ML-HSE predicts that Li_Cd in CdSnAsP (space group #24) (remark: further charges may be stable) has a (0/−) acceptor level above the valence band of 0.01 eV. ML-r2SCAN with HSE06 band edges predicts that O on S's site in MgTa2S4 (space group Imm2) (remark: further charges may be stable) has a (0/−) acceptor level above the valence band of 1.15 eV. ML-HSE predicts that N_S in ordered GeS₀.₅Se₀.₅ (space group #160) (remark: further charges may be stable) has a (0/−) acceptor level above the valence band of 0.07 eV. ML-DD-RSH-CAM gives Ta_U in K₂UO₄ (space group #139) (remark: further charges may be stable) a (0/−) acceptor level above the valence band of 3.13 eV. ML-r2SCAN with HSE06 band edges predicts that interstitial N in Ca5Ta2Br2N8 (space group Ima2) (remark: further charges may be stable) has a (0/−) acceptor level above the valence band of 1.34 eV. ML-r2SCAN with HSE06 band edges gives P vacancy in P4S6 (space group P21/c) (remark: further charges may be stable) a (0/−) acceptor level above the valence band of 1.45 eV. ML-DD-RSH-CAM gives N_As in As₂S₃ (space group #2) (remark: further charges may be stable) a (0/−) acceptor level above the valence band of 2.09 eV. ML-r2SCAN+rVV10 with HSE06 band edges predicts that Al_Si in ordered CdGe₀.₅Si₀.₅P₂ (space group #200) (remark: further charges may be stable) has a (0/−) acceptor level above the valence band of 0.04 eV. ML-HSE gives O on Ba's site in Ba2SnBi2 (space group P-43n) (remark: further charges may be stable) a (0/−) acceptor level above the valence band of 0.19 eV. ML-HSE gives Fe_Sn in BeSnP₂ (space group #122) (remark: further charges may be stable) a (0/−) acceptor level above the valence band of 0.18 eV. ML-DD-RSH-CAM predicts that V_Se in Cs₃NbSe₂Te₂ (space group #35) (remark: further charges may be stable) has a (0/−) acceptor level above the valence band of 3.05 eV. ML-HSE gives N_O in ordered Cd₀.₂₅Zn₀.₇₅O (space group #215) (remark: further charges may be stable) a (0/−) acceptor level above the valence band of 1.49 eV. ML-HSE predicts that Cu_Zn in AgCuZnSiTe₄ (space group #82) (remark: further charges may be stable) has a (0/−) acceptor level above the valence band of 0.03 eV. ML-r2SCAN with HSE06 band edges gives F_O in triclinic CaSi₂O₅ (remark: further charges may be stable) a (0/−) acceptor level above the valence band of 5.50 eV. ML-HSE gives Te on In's site in BaIn2Te4 (space group Cccm) (remark: further charges may be stable) a (0/−) acceptor level above the valence band of 1.11 eV. ML-r2SCAN with HSE06 band edges predicts that Mg_Ga in CaGa₂S₄ (space group #70) (remark: further charges may be stable) has a (0/−) acceptor level above the valence band of 0.67 eV.